Ho₂InZn (space group No. 123) by ML-r2SCAN meta-GGA => shear modulus G 37 GPa